However they are worded, all statements below give machine-learned estimates of the named method's results, not calculations or measurements. Some random noise has been added.

For the W_Cu-Zrᵢ complex in cuprite (Cu₂O), the binding energy (positive if they attract) (between neutral defects) at the ML-predicted hybrid DFT (HSE06) level of theory is about 1.16 eV.
Applied to a defect pair of interstitial hafnium and a molybdenum-for-titanium substitution in anatase TiO2 (I41/amd), ML-predicted hybrid DFT (HSE06) gives the binding energy Eb for neutral defects (isolated defects minus complex) as 2.4 eV.
In the ML-predicted hybrid DFT (HSE06) description of the complex formed by O-site S and a Sc interstitial (S_O–Sc_i) in θ-Al2O3, the binding energy (positive if they attract) (between neutral defects) is about -1.0 eV.
ML-predicted hybrid DFT (HSE06) | a Ni–Mo defect pair (Ni_Al–Moᵢ) in θ-Al₂O₃ (C2/m) | pair binding energy (neutral pair from neutral constituents, isolated defects minus complex) | about 4.0 eV
As for Ru on B's site next to interstitial Cr in BN (F-43m), the binding energy of the complex (neutral defects, isolated defects minus complex) with ML-predicted hybrid DFT (HSE06) comes out at 1.1 eV.
The ML-predicted hybrid DFT (HSE06) result for the pair binding energy (positive means attraction) for neutral pair from neutral constituents of the Ge–Ba complex (Ge$_\text{La}$–Ba$_\text{La}$) in hexagonal La$_2$O$_3$ (P-3m1, #164) is about 4.01 eV.
For a system consisting of Se_O–C_O in MgO (Fm-3m), the ML-predicted hybrid DFT (HSE06) binding energy for neutral pair from neutral constituents (energy cost of separating the pair) is 0.22 eV.
For a complex of a Pd dopant on a N site and a H dopant on an O site in sinoite (Si2N2O), we find the ML-predicted hybrid DFT (HSE06) binding energy (positive if they attract) (between neutral defects) to be 0.8 eV.
For the Eb (energy cost of separating the pair) for neutral pair from neutral constituents of V_O–W_Hf in monoclinic ordered Hf0.5Zr0.5O2 (No. 7, ordered alloy), ML-predicted hybrid DFT (HSE06) yields about 1.8 eV.
The pairing energy (> 0 is attractive) for neutral pair from neutral constituents for Fe on La's site next to W on La's site in rhombohedral LaAlO3 (R-3c), according to ML-predicted hybrid DFT (HSE06), is about 1.3 eV.
If you need the binding energy (positive means attraction) for neutral pair from neutral constituents for an Au interstitial defect adjacent to a substitutional Y impurity at the Cd site in zinc-blende CdTe (#216), ML-predicted hybrid DFT (HSE06) gives 0.7 eV.
ML-predicted hybrid DFT (HSE06) predicts the association energy (energy released on pairing) for neutral defects for a vacancy of N next to Li on B's site in BN (F-43m) to be 5.55 eV.
